Estimates, from a fitted model

# ML-estimated Debye temperature θ_D [K]; ML-estimated formation enthalpy [eV per atom]; ML-estimated incompressibility [GPa]
lanthanum praseodymium copper telluride La0.9Pr0.1Cu0.4Te2 is 212 -1.37 53
V-Hg compound VHg is 251 0.11 110
Lu2GePt2 is 225 -1.15 140
CeCo4P12 is 620 -0.64 150
hafnium niobium tantalum phosphide HfNbTaP3 is 437 -1.12 190
Pt0.96Co0.04Sb2S4 is 194 -0.35 33
Zr4P3 (space group I-43d) is 401 -1.41 150
O18H4Ba12Al is 268 -2.62 66
SmTm2Si2C is 348 -0.76 100
erbium cobalt sulfide Er3Co5S12 is 351 -1.15 90
Pb4S3 is 157 -0.42 38
Fe2.64SnTe1.96S0.04 is 202 -0.15 41
Ag-Bi compound AgBi is 120 0.03 50
La-Co compound La3Co5 (space group I4/mcm, tetragonal) is 180 -0.10 73
Ca-Au-In compound CaAu2In2 is 168 -0.54 71
Y-Au-Cu compound YAuCu4 is 280 -0.31 130
samarium manganese boride Sm5Mn2B6 (space group R-3m, rhombohedral) is 377 -0.48 110
cerium copper silicide CeCu3Si is 300 -0.41 100
Ba-Na-Sn compound BaNa2Sn is 199 -0.44 23
MgPPd2 is 243 -0.71 130
Zr-Pt-In compound ZrPt2In is 195 -0.88 170
InPPd2 (space group Fm-3m, cubic) is 211 -0.55 130
Rh3Si2Te6 is 202 -0.38 52
Mg3Sb1.2925Lu0.2Bi0.4975Te0.01 is 214 -0.50 44
Mn2GeRh2 is 324 -0.47 150
lithium palladium boride LiPd2B (space group Fm-3m, cubic) is 268 -0.43 130
tantalum cobalt manganese antimonide Ta0.8Co0.5Mn0.5Sb is 320 -0.31 140
Hf-Ta-Zr compound HfTaZr is 163 -0.07 110
zirconium telluride ZrTe4 is 183 -0.65 33
Cs3Rh2 is 84.8 0.15 13
hafnium titanium nickel antimonide Hf0.8Ti0.2Ni0.98Sb is 303 -0.66 130
ZrTlNi4 (space group F-43m) is 324 -0.34 170